| formula | symmetry | theory | predicted energy gap [eV] |
|---|---|---|---|
| In10Ge2O19 | Cmc2_1, No. 36 | ML-HSE06 | 2.41 |
| Ba4AgTe3 | Pmmm, No. 47 | ML-HSE06 | 0.00 |
| At15AsSe16 | Cm, No. 8 | ML-DD-RSH-CAM with spin-orbit coupling | 1.06 |
| Mg6Bi3N | C2/m, No. 12 | ML-HSE06 | 0.42 |
| Ta4Sb3PO20 | P2_1, No. 4 | ML-HSE06 | 4.10 |
| Cs6TlGaSb2As2 | Ibam, No. 72 | ML-HSE06 | 1.06 |
| LaAlAuSn | F-43m, No. 216 | ML-HSE06 | 0.00 |
| double perovskite Ba2YTaO6 | Fm-3m, No. 225 | ML-DD-RSH-CAM with spin-orbit coupling | 6.22 |
| Zr2TiO6 | P2/c, No. 13 | ML-DD-RSH-CAM with spin-orbit coupling | 5.78 |
| Cs3Rb3BeSiSe3O12 | Cc, No. 9 | ML-HSE06 | 5.64 |
| NaVCl4 | C2/m, No. 12 | ML-HSE06 | 2.83 |
| Sb3MnSi4Te12 | P222 | ML-HSE06 | 0.15 |
| Rb4Pa3USe12 | Im-3m, No. 229 | ML-HSE06 | 1.18 |
| Na7O2I3 | Cmmm | ML-HSE06 | 3.45 |
| Li4TiRuO6 | C2, No. 5 | ML-HSE06 | 1.78 |
| RbMn2AsS10 | Pca2_1, No. 29 | ML-HSE06 | 2.12 |
| Sr2AmCsO6 | P4/mmm, No. 123 | ML-HSE06 | 2.47 |
| BaWON2 | P2_12_12_1, No. 19 | ML-HSE06 | 2.13 |
| Hf2SiO6 | P-1, No. 2 | ML-HSE06 | 6.30 |
| MgInNpCl6 | P-31c, No. 163 | ML-HSE06 | 3.81 |
| C26H42Bi4 | P-1 | ML-HSE06 | 2.96 |
| AgPbZrVO6 | R3m | ML-DD-RSH-CAM with spin-orbit coupling | 3.38 |
| RbLiMo3O10 | Pnma | ML-HSE06 | 4.17 |
| TlHg2AlBr4 | P1 | ML-HSE06 | 2.43 |